Estimates, from a fitted model

Columns: ML-estimated energy gap [electron-volts]; ML-estimated polycrystalline shear modulus [gigapascals]; ML-estimated average atomic volume [Å³]
ScSi₃BiO₉, 4.58 55 12.96
Ge3Bi1.7In0.3Te6, 0.35 19.2 29.6
K₃LaBr₆, 5.19 6.7 36.8
AlCd3Si3P7, 2.14 41.1 20.8
Cd₃As₁.₆N₀.₄, 0.17 24.7 22.7
K₂CdC₄As₄, 3.33 5.3 28.2
Na₂CN₁.₇O₀.₃, 4.51 16.3 13.86
RbLu₀.₂Er₁.₈AsS₇, 2.41 18.0 24.6